Estimates, from a fitted model

# ML-estimated modulus of compression [GPa]; ML-estimated Debye temperature [K]
Mo3SiC, 270 483
Pb2SiO5, 90 302
AgC2O3N4H9Se, 18 254
TlAlWO6 (P4_2nm), 190 449
Al2Si0.935H0.5O4.408F1.5, 150 806
Sr4CsEuP4, 33 210
Ca2LiN4Re, 80 388
SnV7, 160 410